Surrogate-model predictions

| Crystal | Space group | System | Theory | Remark | Result |
|---|---|---|---|---|---|
| HfO2 | Pca21 | first-neighbour pair formed by one B atom in place of a host Hf atom and the F_O substitutional defect | surrogate HSE06 | - | energy lowering upon pairing, B_Hf(-2) + F_O(-1) → B_Hf–F_O(-3) 1.2 eV |
| wurtzite GaN | - | nearest-neighbor pair of a Sn_Ga substitution and Re in place of one Ga atom | ML-predicted HSE06 | shallow levels aren't counted | +1/0 level relative to the VBM 2.6 eV |
| SiC | P63mc | interstitial As diffusion, 4H, charge +3 | ML-HSE06 | - | migration barrier 2.79 eV |
| α-quartz SiO2 | - | first-neighbour pair formed by the Ca_Si substitutional defect and a single O interstitial | estimated HSE06 | - | charge-neutral pair binding energy 2.58 eV |
| m-ZrO2 | - | Cr_i defect and one In atom in place of a host Zr atom side by side | estimated HSE06 | shallow levels aren't counted | transition level below conduction band (0/-1) 1.02 eV |